Machine-learning estimates, not calculations

Within ML-estimated DFT-r2SCAN, vacancy-assisted diffusion of substitutional Nb on La sites in hexagonal lanthana (P-3m1) (charge state -1) is found to have a migration barrier of 2.12 eV.
Bi on Ge's site next to a vacancy of Ge in diamond-cubic Ge (Fd-3m) was studied in estimated DFT-HSE06 (remark: shallow levels aren't counted), where its acceptor ionization energy (-1/0) equals 0.18 eV.